Throughout this document, values are a machine-learned model's estimates of what the named functional would produce, not calculations or measurements. Some random noise has been added.

Entry for the Be-N pair (Be_Si–N_i) in ZrSiO4 (No. 141): ML-estimated HSE06 binding energy (positive if they attract) (between neutral defects) = about 3.7 eV.
The ML-estimated HSE06 result for the E_bind (neutral defects, positive = bound) of the S_O–Mo_i center in tetragonal SrTiO3 is about 0.9 eV.
The table lists the ML-estimated HSE06 association energy (energy released on pairing, with all species neutral) for the Li adatom and one N atom adsorbed on the sheet side by side in ML WS2 as 1.3 eV.
Method: ML-estimated HSE06; property: E_bind for neutral defects (positive means attraction); structure: a pair made of a boron dopant on a gallium site and an antimony dopant on a nitrogen site (B_Ga–Sb_N) in alpha-GaN; value: 1.62 eV.
In this work, the binding energy (positive if they attract) (between neutral defects) for interstitial Hf next to interstitial O in InGaZnO4 (P2/m, an ordered alloy) at the ML-estimated HSE06 level is 3.7 eV.
If ML-estimated HSE06 is used for a Ga-site vacancy adjacent to an Al atom occupying a Ga lattice site (V_Ga–Al_Ga) in CuAu-I ordered In0.5Ga0.5As (P-4m2, an ordered alloy), the resulting binding energy (positive if they attract) (between neutral defects) is -0.12 eV.
We report the ML-estimated HSE06 binding energy for neutral defects (positive if bound) for Cd on Sn's site next to In on Sn's site in rutile SnO2 (P42/mnm) as about 0.4 eV.
System: N occupying one Se site with substitutional Mg on the W site as its nearest neighbour in ML WSe2; functional: ML-estimated HSE06; complex binding energy (sum of the two neutral formation energies minus that of the neutral pair): 1.1 eV.
The ML-estimated HSE06 functional places the association energy (isolated defects minus complex) for neutral pair from neutral constituents for the Bi_{N}–W_{i} complex in alpha-gallium(III) nitride at 1.76 eV.
The entry for a nearest-neighbor Mn_Mg–Tiᵢ pair in MgO (magnesium oxide) records the ML-estimated HSE06 association energy for neutral defects (> 0 is attractive) as 5.99 eV.
Within the ML-estimated HSE06 approximation, the binding energy E_b for neutral defects (energy released on pairing) for a gold–nitrogen defect pair (Au_i–N_i) in zircon (ZrSiO4) takes the value about 1.87 eV.
According to ML-estimated HSE06, the pair binding energy (neutral pair from neutral constituents, > 0 is attractive) for the Mo-Ag pair (Mo_i–Ag_Zn) in zinc blende ZnSe (No. 216) equals about 2.7 eV.
Within ML-estimated HSE06, the binding energy (positive if they attract) (between neutral defects) for a carbon dopant on an antimony site paired with an interstitial sodium atom in GaSb comes to 0.5 eV.
Note on a vacancy–hafnium defect pair (V_Ga–Hf_In) in CuAu-I ordered GaInAs2 (ordered mixed crystal): E_bind (isolated defects minus complex) for neutral pair from neutral constituents with ML-estimated HSE06 is 0.7 eV.
Entry for a substitutional N impurity at the F site paired with a substitutional Bi impurity at the F site in fluorite calcium fluoride: ML-estimated HSE06 binding energy (positive if they attract) (between neutral defects) = about 4.2 eV.
The short answer is that the ML-estimated HSE06 E_bind (positive = bound) for neutral defects for the W(i)–C(In) center in CuAu-type In0.5Ga0.5As (atomically ordered alloy) is 3.47 eV.
For the Te_O-Mnᵢ associate in α-quartz GeO₂ (P3₁21), the binding energy for neutral defects (> 0 is attractive) at the ML-estimated HSE06 level of theory is -0.42 eV.
